UK$_{2}$Br$_{4}$Cl$_{2}$ (space group C2/m) by ML-hybrid DFT (HSE06) → predicted bandgap 3.19 eV
P6TeO12 (space group R-3) by ML-DD-r2SCANH with spin-orbit coupling → predicted bandgap 5.93 eV
WBiCsS$_{4}$ (space group P2$_{1}$/m) by ML-hybrid DFT (HSE06) → predicted bandgap 1.45 eV
Ag$_{5}$Y$_{5}$Te$_{5}$Se$_{3}$O$_{2}$ (space group P2$_{1}$) by ML-hybrid DFT (HSE06) → predicted bandgap 1.72 eV
BiGa$_{32}$As$_{8}$P$_{23}$ (space group P$\bar{4}$2m) by ML-hybrid DFT (HSE06) → predicted bandgap 1.59 eV
HgCaSbI (space group Pmma) by ML-HSE06+D3 → predicted bandgap 1.23 eV
AlCa$_{2}$AsN$_{4}$ (space group P2$_{1}$) by ML-DD-r2SCANH with spin-orbit coupling → predicted bandgap 4.79 eV
Dy$_{2}$BaGeSe$_{7}$S (space group I$\bar{4}$m2) by ML-hybrid DFT (HSE06) (remark: 4f levels left out) → predicted bandgap 0.60 eV
GaSi$_{2}$Sb (space group P2/c) by ML-hybrid DFT (HSE06) → predicted bandgap 0.35 eV
Cu$_{2}$In$_{3}$AlRaO$_{10}$ (space group C2/m) by ML-hybrid DFT (HSE06) → predicted bandgap 2.32 eV
TaK$_{6}$O$_{6}$ (space group Cm) by ML-hybrid DFT (HSE06) → predicted bandgap 1.67 eV
LuLiRb$_{2}$Cl$_{6}$ (space group Fm$\bar{3}$m) by ML-hybrid DFT (HSE06) → predicted bandgap 6.69 eV